Machine-learning estimates for known or invented materials

With ML-r²SCAN, we obtain for tetragonal Cs₄IrO₄ [I4/m] an energy separation to the next valence band of the same spin of 0.08 eV.

Calculations on monoclinic Li₅Fe₃(PO₄)₄ [P2₁/c] with ML-r²SCAN+U yield an energy separation to the next valence band of the same spin of 0.02 eV.

With ML-r²SCAN+rVV10, we obtain for triclinic Ag₂AuCrCl₈ [P-1] an energy separation to the next valence band of the same spin of 0.09 eV.

Calculations on monoclinic CaNp₂I₈ [C2/m] with ML-r²SCAN+rVV10 yield an energy separation to the next valence band of the same spin of 0.02 eV.

With ML-r²SCAN, we obtain for monoclinic Sr₂AsVS₆ [C2/m] an energy separation to the next valence band of the same spin of 0.10 eV.

With ML-r²SCAN, we obtain for monoclinic GdTaO₄ [C2/c] an energy separation to the next valence band of the same spin of 0.09 eV.

With ML-r²SCAN+U, we obtain for triclinic Cr₂IrTa₃(PO₄)₆ [P1] an energy separation to the next valence band of the same spin of 0.29 eV.

Calculations on triclinic Ca₂AgIrO₆ [P1] with ML-r²SCAN yield an energy separation to the next valence band of the same spin of 0.13 eV.

With ML-r²SCAN, we obtain for triclinic Cu₂InGeO₆ [P-1] an energy separation to the next valence band of the same spin of 0.17 eV.

With ML-r²SCAN+rVV10, we obtain for K2Na2CeSe2S2 [P-1] an energy separation to the next valence band of the same spin of 0.05 eV.

With ML-r²SCAN+rVV10, we obtain for C14H30CuIn8O2Se2 [P-1] an energy separation to the next valence band of the same spin of 0.21 eV.

With ML-r²SCAN+U, we obtain for trigonal CoCrUO₆ [P-31c] an energy separation to the next valence band of the same spin of 0.00 eV.

Calculations on orthorhombic PuI₄ [Cmmm] with ML-r²SCAN+rVV10 yield an energy separation to the next valence band of the same spin of 0.08 eV.

Calculations on GdCeO2I2 [P4mm] with ML-r²SCAN+rVV10 yield an energy separation to the next valence band of the same spin of 1.54 eV.

With ML-r²SCAN, we obtain for monoclinic Hg₂NiF₆ [Pc] an energy separation to the next valence band of the same spin of 0.02 eV.

With ML-r²SCAN+U, we obtain for monoclinic CdCrF₆ [Pm] an energy separation to the next valence band of the same spin of 0.03 eV.

Calculations on trigonal K₇Li₂Eu₃Fe₅H₃₀ [P31m] with ML-r²SCAN yield an energy separation to the next valence band of the same spin of 0.00 eV.

With ML-r²SCAN+U, we obtain for orthorhombic ZnMoO₂(OH) [Cmc2₁] an energy separation to the next valence band of the same spin of 0.02 eV.

With ML-r²SCAN+U+rVV10, we obtain for triclinic CdCo₂Mn₄O₁₂ [P1] an energy separation to the next valence band of the same spin of 0.14 eV.

Calculations on Rb4CePu3S8 [R-3m] with ML-r²SCAN+rVV10 yield an energy separation to the next valence band of the same spin of 0.25 eV.

With ML-r²SCAN+rVV10, we obtain for triclinic Cs₂Mn₇Sb₄S₁₄ [P-1] an energy separation to the next valence band of the same spin of 0.04 eV.

With ML-r²SCAN, we obtain for monoclinic CeLa₃Se₆ [P2₁/m] an energy separation to the next valence band of the same spin of 0.04 eV.

With ML-r²SCAN+U, we obtain for TlPuI5 [C2/c] an energy separation to the next valence band of the same spin of 0.04 eV.

Calculations on trigonal AlScUO₆ [P-31c] with ML-r²SCAN+U yield an energy separation to the next valence band of the same spin of 0.02 eV.

With ML-r²SCAN, we obtain for Nd2Ru2O7 [Fd-3m] an energy separation to the next valence band of the same spin of 0.01 eV.

With ML-r²SCAN, we obtain for orthorhombic AgCoBrO₆ [Pnnm] an energy separation to the next valence band of the same spin of 0.01 eV.

Calculations on monoclinic Na₂Cu(NH₂)₄ [P2₁/c] with ML-r²SCAN yield an energy separation to the next valence band of the same spin of 0.01 eV.

With ML-r²SCAN+rVV10, we obtain for monoclinic GdPoBr [P2₁/c] an energy separation to the next valence band of the same spin of 0.10 eV.

Calculations on orthorhombic CdMnO₃ [Pnma] with ML-r²SCAN+U yield an energy separation to the next valence band of the same spin of 0.00 eV.

Calculations on AcSnRuO6 [P-31c] with ML-r²SCAN yield an energy separation to the next valence band of the same spin of 0.01 eV.

With ML-r²SCAN, we obtain for orthorhombic Na₃CrH₂O₂ [Cmmm] an energy separation to the next valence band of the same spin of 0.01 eV.

With ML-r²SCAN+U+rVV10, we obtain for trigonal RbSnVBr₆ [P-31m] an energy separation to the next valence band of the same spin of 0.20 eV.